# ML estimates for real and hypothetical materials (not simulated directly)

With ML-DFT (r2SCAN), we obtain for NaRuF₆ (space group #148) a bulk over shear modulus of 1.3.
With ML-DFT (r2SCAN), we obtain for NaGe₃SbO₉ (space group #188) a bulk over shear modulus of 2.1.
With ML-DFT (r2SCAN), we obtain for CaPt₂Rb (space group #33) a bulk over shear modulus of 2.4.
With ML-DFT (r2SCAN), we obtain for Zr3Fe4Zn4 (space group Immm) a bulk over shear modulus of 3.2.